Estimates, from a fitted model

Columns: ML-estimated effective electron mass [m₀]; ML-estimated band gap [electron-volts]; ML-estimated bulk modulus [GPa]; ML-estimated thermal conductivity [W/(cm K)]
Mo2Ag2O5 | 2.20 1.20 140 0.0372
Ge0.0997Sn0.8969Te | 0.098 0.26 37 0.0162
In5H7 | 0.214 2.31 22 0.0373
Sr3N2 | 0.258 0.99 61 0.0241
Mg0.4Ge0.6Se (Fm-3m) | 0.247 1.59 58 0.0140
Sr5NiS6 | 2.38 2.02 58 0.0186
La0.2Ho2.8TaO7 | 1.76 4.40 150 0.0116
DyH3 | 0.491 2.55 90 0.065
Ga0.14In0.86N | 0.072 1.18 140 0.288
InSeBr | 0.309 2.49 20 0.0158
BeAl2S4 | 0.58 4.25 90 0.051
Nb2CaK2O7 | 0.59 3.60 90 0.0181
Hg3Zn4Te7 | 0.055 0.79 45 0.0116
Al2Fe2.85Co0.15Si3 | 2.35 0.25 160 0.066
BeKSb | 0.453 1.39 31 0.086
cubic In3SbAs2 (F-43m) | 0.0175 0.15 56 0.087
GaAs0.02P0.98 | 0.310 2.23 90 0.494
ZnIn2O4 | 0.220 3.07 170 0.124
Au2Ba5O8 | 0.86 2.36 90 0.0188
Ga1.76Sb0.24Se0.3 | 0.137 0.84 51 0.095
Cd1.45In1.1Nb0.045Ru0.405O4 | 0.73 2.11 160 0.0305
Ca0.2Mg1.25Ho1.1Sn0.45O4 (Fd-3m) | 0.452 5.10 160 0.0246
K2.6Na0.4Sb | 0.146 1.04 15 0.0090
P3O | 0.85 1.83 25 0.085